Output of a DFT surrogate

Task: estimate the ML-r2SCAN+rVV10 result for Si0.93Zr0.07O0.878N0.748 glass (remark: a learned potential made the glass).
Answer: Young's modulus 150 GPa

Q: What does ML-r2SCAN+rVV10 give for amorphous Ge37Al37Ag16P10 oxide (remark: a learned potential made the glass)?
A: The Young's modulus is 79 GPa.

Q: What does ML-r2SCAN+rVV10 give for Te13Ge13Se74 glass (remark: a learned potential made the glass)?
A: The Young's modulus is 13.7 GPa.

Q: What does ML-r2SCAN+rVV10 give for 70.1HfO2-14.4PbO-12.4TiO2-3.1Al2O3 glass (mol%) (remark: a learned potential made the glass)?
A: The Young's modulus is 118 GPa.

Task: estimate the ML-r2SCAN+rVV10 result for Al0.62Zn0.38O0.524N0.524 glass (remark: a learned potential made the glass).
Answer: Young's modulus 152 GPa

Task: estimate the ML-r2SCAN+rVV10 result for amorphous Ta81B13Al6 oxide (remark: a learned potential made the glass).
Answer: Young's modulus 86 GPa

Task: estimate the ML-r2SCAN+rVV10 result for 90.7SiO2-6Y2O3-3.3B2O3 glass (mol%) (remark: a learned potential made the glass).
Answer: Young's modulus 64 GPa

Task: estimate the ML-r2SCAN+rVV10 result for amorphous Hf76Zr13Nb11 oxide (remark: a learned potential made the glass).
Answer: Young's modulus 142 GPa

Task: estimate the ML-r2SCAN+rVV10 result for 70SiO2-11.1Nb2O5-18.9GeO2 glass (mol%) (remark: a learned potential made the glass).
Answer: Young's modulus 57 GPa

Task: estimate the ML-r2SCAN+rVV10 result for Al30As17Te53 glass (remark: a learned potential made the glass).
Answer: Young's modulus 27.9 GPa

Q: What does ML-r2SCAN+rVV10 give for amorphous La49Ge14Se37 (remark: a learned potential made the glass)?
A: The Young's modulus is 49.1 GPa.

Task: estimate the ML-r2SCAN+rVV10 result for 88.9SnO2-7.2Al2O3-3.9In2O3 glass (mol%) (remark: a learned potential made the glass).
Answer: Young's modulus 133 GPa